Values estimated by a neural network for real and hypothetical materials (not first-principles results):

When Cu2AsVO7 [Cm] is calculated with ML-r2SCAN and HSE06, the absolute hydrostatic piezoelectric constant d_h is 4.48 pC/N.

When Cs2CdSnTe4 [I-42m] is calculated with ML-r2SCAN+rVV10 and r2SCAN, the absolute hydrostatic piezoelectric constant d_h is 0.11 pC/N.

We ran ML-r2SCAN+rVV10 and r2SCAN on ordered Ba1.5Sr1.5Te2P [P-62m] and found that its absolute hydrostatic piezoelectric constant d_h is 0.15 pC/N.

When Y2VO4(PO4) [I-4m2] is calculated with ML-r2SCAN, the absolute hydrostatic piezoelectric constant d_h is 0.12 pC/N.

When Ba3CuGe2Sb2N3 [Cc] is calculated with ML-r2SCAN, the absolute hydrostatic piezoelectric constant d_h is 3.65 pC/N.

When MoSeO [R3m] is calculated with ML-r2SCAN+rVV10 and r2SCAN, the absolute hydrostatic piezoelectric constant d_h is 5.11 pC/N.

We ran ML-r2SCAN+rVV10 and r2SCAN on GaAlSb2 [R3m] and found that its absolute hydrostatic piezoelectric constant d_h is 0.19 pC/N.

We ran ML-PBEsol+U on AgBiMn2O6(O2) [P1] and found that its absolute hydrostatic piezoelectric constant d_h is 9.77 pC/N.

We ran ML-r2SCAN+rVV10 and r2SCAN on Sb2S2Se [R3m] and found that its absolute hydrostatic piezoelectric constant d_h is 12.43 pC/N.

We ran ML-r2SCAN on Cu2MgTiS4 [I-42m] and found that its absolute hydrostatic piezoelectric constant d_h is 0.07 pC/N.

We ran ML-r2SCAN+rVV10 and r2SCAN on Sr3TaTe2Se2 [Cmm2] and found that its absolute hydrostatic piezoelectric constant d_h is 2.36 pC/N.

We ran ML-r2SCAN+rVV10 and r2SCAN on NaPrSiTeSe3 [P21] and found that its absolute hydrostatic piezoelectric constant d_h is 8.01 pC/N.

We ran ML-r2SCAN+rVV10 and r2SCAN on VO(AsO4) [Imm2] and found that its absolute hydrostatic piezoelectric constant d_h is 11.17 pC/N.

When Zn3SiTe2F6 [C2] is calculated with ML-r2SCAN, the absolute hydrostatic piezoelectric constant d_h is 2.56 pC/N.

We ran ML-r2SCAN+rVV10 and r2SCAN on NiIn2Te4 [I-4] and found that its absolute hydrostatic piezoelectric constant d_h is 0.04 pC/N.

We ran ML-r2SCAN on BiAs3N4 [Cm] and found that its absolute hydrostatic piezoelectric constant d_h is 18.71 pC/N.

When Cu2CdGeTeS3 [Cm] is calculated with ML-r2SCAN, the absolute hydrostatic piezoelectric constant d_h is 0.86 pC/N.

We ran ML-r2SCAN+rVV10 and r2SCAN on Cu3NbS2Se2 [Cmm2] and found that its absolute hydrostatic piezoelectric constant d_h is 0.63 pC/N.

When ordered AlSb0.75As0.25 [P-43m] is calculated with ML-r2SCAN+rVV10 and r2SCAN, the absolute hydrostatic piezoelectric constant d_h is 0.00 pC/N.

When ZnBiON [Pca21] is calculated with ML-r2SCAN, the absolute hydrostatic piezoelectric constant d_h is 16.46 pC/N.

We ran ML-r2SCAN+rVV10 and r2SCAN on MoOS [R3m] and found that its absolute hydrostatic piezoelectric constant d_h is 3.27 pC/N.

When KLiAgSbS4 [P31] is calculated with ML-r2SCAN+rVV10 and r2SCAN, the absolute hydrostatic piezoelectric constant d_h is 0.86 pC/N.

We ran ML-r2SCAN on SrScGa3O7 [Cmm2] and found that its absolute hydrostatic piezoelectric constant d_h is 3.59 pC/N.

We ran ML-r2SCAN and HSE06 on Cu4SiMoWO13 [Cm] and found that its absolute hydrostatic piezoelectric constant d_h is 6.68 pC/N.

When CaZnGe2As4 [I-4] is calculated with ML-r2SCAN, the absolute hydrostatic piezoelectric constant d_h is 0.00 pC/N.

We ran ML-r2SCAN on BaY2Si3O10 [Cc] and found that its absolute hydrostatic piezoelectric constant d_h is 2.63 pC/N.

We ran ML-r2SCAN on Pd3PS4F3 [R3] and found that its absolute hydrostatic piezoelectric constant d_h is 5.30 pC/N.

When K2Si2AgSbAs2 [P21] is calculated with ML-r2SCAN, the absolute hydrostatic piezoelectric constant d_h is 1.41 pC/N.

We ran ML-r2SCAN+rVV10 and r2SCAN on Mg2BeSe3 [Cc] and found that its absolute hydrostatic piezoelectric constant d_h is 0.26 pC/N.

We ran ML-r2SCAN on Er2H12Ir3RhSe [Cm] and found that its absolute hydrostatic piezoelectric constant d_h is 2.61 pC/N.

When ordered Mg0.25Hg0.25Zn0.5Se [I-42m] is calculated with ML-r2SCAN+rVV10 and r2SCAN, the absolute hydrostatic piezoelectric constant d_h is 0.01 pC/N.

We ran ML-r2SCAN on SrDySiAg2SbTe7 [I222] and found that its absolute hydrostatic piezoelectric constant d_h is 1.85 pC/N.